Properties predicted by machine learning for real and hypothetical materials:

## Ga2AsP in R3m, P on Ga's site
ML-HSE06 results
remark: further charges may be stable
trap level Et − Ev (+1/0): 1.09 eV

## C2 Hf3 N4 Zr3 in Immm, orthorhombic
ML-r2SCAN results
estimated energy gap: 0.00 eV

## S4 Tl2 Zn3 in C222, orthorhombic, (011) slab
ML-r2SCAN results
valence band maximum below the vacuum level: 5.55 eV

## Hf1 Nb1 O7 Rb1 Sr2 in P2_1, monoclinic
ML-r2SCAN results
estimated energy gap: 3.03 eV